Estimates from a network trained on simulations for real and hypothetical materials.

[ML-r²SCAN] amorphous SiO₂-Nb₂O₅-HfO₂-TiO₂ (molar ratio 70.5:15.6:6.9:6.9) (remark: a learned potential made the glass): static relative permittivity = 7.40
[ML-r²SCAN] amorphous B₂O₃-P₂O₅-ZrO₂-SiO₂ (molar ratio 36.5:22.2:27:14.3) (remark: a learned potential made the glass): static relative permittivity = 5.79
[ML-r²SCAN] amorphous HfO₂-MgO-WO₃ (molar ratio 50:39:11) (remark: a learned potential made the glass): static relative permittivity = 15.9
[ML-r²SCAN] amorphous SrO-doped Al₂O₃ (18.2 mol% SrO) (remark: a learned potential made the glass): static relative permittivity = 8.9